Within ML-r2SCAN, ordered Cd0.2Zn0.8Te(120) [I-4] is found to have an ionization potential of 5.44 eV.